Machine-learning estimates for possibly hypothetical materials (not calculations).

compound, space group, system, theory, E_vac − E_VBM [eV]
K2PdAs2, Cmcm, (021) surface, ML-r2SCAN+rVV10, 2.40
Ag2HgSeBr2, Cmc2_1, (310)-oriented surface, ML-r²SCAN, 6.05